Surrogate-model predictions

Crystal  Space group  System  Functional  Remark  Result
monoclinic HfO2  P21/c  Sn atom occupying a Hf site paired with a N atom at an interstitial site  surrogate HSE06  shallow levels aren't counted  +1/-1 level, VBM-referenced 2.56 eV
zinc-blende GaSb  -  complex of N at a Sb site and a F interstitial  ML-HSE06  shallow levels aren't counted  position of the +1/-1 level above the VBM 0.17 eV
zinc-blende ZnS  -  complex of Ge substituting for Zn and P at a Zn site  ML-estimated HSE06  -  pair binding energy for a Fermi level at mid-gap 0.28 eV
orthorhombic Si2N2O  -  Ge_Si-P_Si pair  ML-HSE06  shallow levels aren't counted  ε(+1/-1) − E_V 4.34 eV
Hf0.5Zr0.5O2 in hafnia's polar orthorhombic form, with Hf and Zr in alternate (001) planes  -  single Sc atom replacing Hf next to one Ag atom in place of a host Zr atom  ML-predicted HSE06  shallow levels aren't counted  ε(-1/-2) above the valence band maximum 1.21 eV
4H-SiC  P63mc  Pt on C's site next to vanadium (V, which isn't a vacancy) on Si's site  ML-HSE06  -  binding energy (positive if they attract) (between neutral defects) 1.59 eV
wurtzite ZnO  -  Ag replacing a Zn atom paired with interstitial C  estimated HSE06  shallow levels aren't counted  energy of the +2/+1 transition below the conduction band bottom 2.34 eV
m-ZrO2  -  Ba on the Zr site paired with Ca at a Zr site  estimated HSE06  -  Fermi-level-dependent binding energy at the conduction band's bottom -0.45 eV
CdTe  -  Au interstitial carrying total charge +3, zinc-blende  ML-estimated r2SCAN  -  kinetic barrier to long-range diffusion 0.89 eV
wurtzite AlN  P63mc  complex of a S atom occupying a N site and a W_Al substitution  ML-HSE06  -  pair binding energy (S_N(+1) + W_Al(+3) → S_N–W_Al(+4)) -1.7 eV
β-Ga2O3  -  Be_i-H_i pair  ML-estimated HSE06  shallow levels aren't counted  thermodynamic charge transition level (+3/+1) from the valence band 3.56 eV
fluorite CaF2  -  Cl atom occupying a F site paired with a Ni_i interstitial  ML-HSE06  -  fixed-charge binding energy (q = -1) 0.54 eV
WS2  -  Br(i) carrying total charge -1, bulk 2H  ML-estimated r2SCAN  -  diffusion barrier 1 eV
bixbyite In2O3  Ia-3  N on O's site next to Te on O's site  ML-predicted HSE06  -  binding energy for all-neutral constituents 0.47 eV
sapphire (Al2O3)  -  interstitial Cu next to interstitial N  ML-HSE06  shallow levels aren't counted  depth of the +4/+3 level below the CBM 7.36 eV
cuprite Cu2O  -  interstitial Al atoms in charge state +1  surrogate r2SCAN  -  migration barrier 0.85 eV
wurtzite GaN  -  Na on Ga's site next to P on N's site  estimated HSE06  shallow levels aren't counted  E(+2/0) − E_VBM 0.93 eV
zinc-blende GaP  F-43m  complex of a Ca_Ga substitution and fluorine on the phosphorus site  ML-HSE06  shallow levels aren't counted  0/-1 level below the conduction band minimum 0.78 eV
HfSiO4  -  mobile interstitial N in charge state -1, zircon-type  ML-estimated r2SCAN  -  migration barrier 1.21 eV
zinc-blende GaAs  -  C_As-V_As pair with charge +2  ML-predicted r2SCAN  -  migration energy 2.32 eV
α-quartz SiO2  -  P in place of one Si atom beside a Nb_Si substitution  ML-predicted HSE06  shallow levels aren't counted  +2/+1 thermodynamic level (from VBM) 3.37 eV
germanium  -  Sn_Ge-Fe_i complex  ML-estimated HSE06  -  complex binding energy for total charge 0 0 eV
rock-salt MgO  -  first-neighbour pair formed by a single P atom replacing Mg and Ga at a site normally held by Mg  ML-predicted HSE06  -  binding energy, neutral complex from neutral partners 1.68 eV
SiGe  -  mobile interstitial Re carrying total charge 0, ordered zinc-blende  estimated r2SCAN  -  energy barrier for diffusion (excluding formation) 1.33 eV
Si-I  -  single Te atom replacing Si paired with Fe at an interstitial site at nearest-neighbour distance  estimated HSE06  -  defect-pair binding energy for Te_Si(0) + Fe_i(0) → Te_Si–Fe_i(0) 0.43 eV
2H-MoS2  P63/mmc  Sn_Mo substitutional defect next to Ti occupying one Mo site  surrogate HSE06  shallow levels aren't counted  -2/-3 thermodynamic level (from VBM) 1.25 eV
zircon, ZrSiO4  -  complex of substitutional Al on the Si site and one Re atom in place of a host Zr atom at nearest-neighbour separation  surrogate HSE06  shallow levels aren't counted  (0/-1) level measured from the valence band maximum 4.33 eV
cubic BN  -  Ag_B-Mn_i pair  ML-HSE06  shallow levels aren't counted  transition level above valence band (+1/0) 2.06 eV
zinc-blende ZnTe  -  Na on Zn's site next to interstitial Ni  ML-estimated HSE06  -  binding energy (attraction positive) for Na_Zn(-1) + Ni_i(0) → Na_Zn–Ni_i(-1) 0.24 eV
C  Fd-3m  O occupying one C site paired with Zr substituting for C at nearest-neighbour distance  surrogate HSE06  -  energy lowering upon pairing, O_C(0) + Zr_C(0) → O_C–Zr_C(0) 3.79 eV
InGaZnO4  P2/m  single Sb atom replacing Zn directly beside substitutional F on the O site, an ordered alloy  estimated HSE06  -  binding energy (attraction positive) for F_O(+1) + Sb_Zn(+1) → F_O–Sb_Zn(+2) -0.32 eV
hexagonal La2O3  -  single Mn interstitial with a single Al atom replacing La as its nearest neighbour  estimated HSE06  -  defect-pair binding energy for Al_La(0) + Mn_i(+3) → Al_La–Mn_i(+3) 1.12 eV